Estimates, from a fitted model

# ML-estimated Debye temperature [K]; ML-estimated bulk modulus [GPa]; ML-estimated energy of formation [eV atom⁻¹]; ML-estimated total thermal conductivity [W/m·K]; ML-estimated volume per atom [Å³/atom]
P4/ncc Eu5Ga3 is 170, 27.5, -0.50, 1.32, 31.3
Rb2Mg6AgSb4As is 225, 31.4, -0.59, 1.23, 29.0
YCu2I2Te2O4 is 197, 36.5, -1.4, 1.25, 21.0
Sr2CuTe0.26Cr0.74O6 is 382, 108, -2.2, 1.76, 12.72
RbSr3NiI6Br3 is 126, 16.9, -1.7, 0.456, 37.3
CrFeMnSbSi is 361, 107, -0.22, 3.90, 14.59
HfCoGe is 351, 168, -0.71, 5.4, 15.15
LaZn4P12 is 395, 64, -0.44, 2.71, 19.31
Rb3Fe3Sn3BrF14 is 234, 34.9, -2.5, 0.87, 17.97
cubic Cs12Te4As13 (I-43m) is 125, 13.9, -0.70, 0.56, 41.2
Al6Pd is 452, 100, -0.33, 46.0, 16.53
hexagonal TaSiS2 (P63/mmc) is 333, 98, -0.9, 17.1, 17.27
Te3H8SbCl2 is 153, 11.7, -0.20, 1.07, 19.09
tetragonal SnIn (P4/nmm) is 132, 41.5, -0.03, 50, 26.8
Mn2.66Rh5Si0.2B1.8 is 363, 215, -0.45, 13.4, 12.32
cubic EuSbPd4 (F-43m) is 204, 113, -0.71, 14.9, 18.29